compound	space group	system	method	remark	result
rhombohedral BaSrNiCu	R3m, #160	-	ML-HSE06	-	predicted band gap 0.00 eV
orthorhombic Mg3In2Si6O18	Cccm, #66	-	ML-r2SCAN	-	electronic permittivity 2.61
GaAsP (P fraction 0.0625)/GeSn (Sn fraction 0.03125) on a (110) MgS0.875Se0.125 substrate	-	-	ML-HSE06+SOC	this method failed a lab check	electron barrier from the first layer into the second -0.07 eV
(011) orthorhombic Sr12MgZn5 surface	Immm, #71	-	ML-r2SCAN	-	surface energy 0.47 J/m2
GaAs/Al0.75Ga0.25As0.9375Sb0.0625 on a (001) GaAs substrate	-	-	ML-HSE06+SOC	this method failed a lab check	electron barrier from the first layer into the second 0.19 eV
triclinic Sm7Sc3Nb7N15	P1, #1	-	ML-r2SCAN, quasi-harmonic to first order	-	mean linear thermal expansion at 300 K by r2SCAN 6.6 10⁻⁶/K
Sr0.5Pb0.5Zr0.75Hf0.25O3/PbTiO3 on a (001) KNbO3 substrate	-	-	an ML model of a dielectric-dependent hybrid+SOC	this method failed a lab check	electron barrier from the first layer into the second -1.43 eV
(001) tetragonal BaMn2Ge2 surface	I4/mmm, #139	-	an ML model of the study of adsorption in HSE06 (starting from r2SCAN's structures)	-	adsorption energy of CO by HSE06 -0.70 eV
Cu8ZnBe3O16	P-4m2	Li on O's site	ML-r2SCAN with HSE06 band edges	further charges may be stable	transition level above valence band (0/-1) 1.51 eV
Ga7Ge20Se60S13 glass	-	-	an ML model of a learned potential	-	density 3.82 g/cm³
tetragonal Ca4MgO5	I4, #79	V_Ca defect, in the growth that favours it most	ML-r2SCAN with HSE06 band edges	further charges may be stable	formation energy with Fermi level in mid gap -0.11 eV
TiN(001) on MgGa2O4(001) (spinel structure)	-	-	ML-r2SCAN+rVV10	this method failed a lab check	work of separation 1.25 J/m²